monoclinic K2TiCoBrCl6 in Cm by ML-r2SCAN+U+rVV10 -> distance to the next conduction band of its spin 0.05 eV
trigonal SrCa2As2 in P-3m1 by ML-DD-r2SCANH with spin-orbit coupling -> excess of the least direct gap over the band gap by DD-r2SCANH 0.309 eV
monoclinic GeIrSe in P2_1, fluorine on the selenium site by ML-r2SCAN with HSE06 band edges (remark: further charges may be stable) -> transition level below conduction band (+1/0) 0.75 eV
hexagonal Mg8ZnN6 in P6_3/mcm, lithium on the zinc site by ML-r2SCAN, against HSE06's band edges -> defect's deepest level, from the nearer band edge 0.75 eV
rhombohedral Au3Sb4S8 in R3m by ML-r2SCAN meta-GGA -> longitudinal sound speed 3.03 km/s
Sr2B8Te7O7 in Pmn21 by ML-r2SCAN shifted to the HSE06 gap -> Abbe number 10.2
monoclinic ZrSn2F8 in C2/m by ML-r2SCAN and r2SCAN+rVV10 -> highest polar longitudinal frequency 600 cm-1
hexagonal Sr9Zn4O3 in P6_3/mmc by ML-r2SCAN meta-GGA -> Young's modulus 43.7 GPa
orthorhombic Zn3In4Ga2Se12 in Cmc2_1 by ML-r2SCAN + SOC -> conduction spin splitting 0.0 meV
monoclinic LiCaZnSiN3 in C2/m, at a temperature of 300 K by ML-r2SCAN meta-GGA -> median speed (heat carriers) 4.18 km/s
tetragonal Y7In16CoNi5 in P4/mmm by ML-r2SCAN meta-GGA -> least unscreened plasma energy over polarisations 1.85 eV
tetragonal Cs3Pb2I7 in I4/mmm by ML-r2SCAN + SOC -> conduction spin splitting coefficient α 0.0000 eV Å
tetragonal Os9S8 in P4mm by ML-r2SCAN meta-GGA -> lead of parallel spins over the best other order -3 meV per magnetic atom
MgPuN2 in Pnma by ML-r2SCAN meta-GGA -> vibrational free energy (600 K) -64 meV/atom
monoclinic CuFe(SCN)4 in P2/m by ML-r2SCAN+rVV10 -> density 2.39 g/cm³
junction between Ga0.6875In0.3125As and In0.125Al0.125Ga0.75As grown on GaP(001) by ML-HSE06 + SOC -> estimated second layer's gap 1.29 eV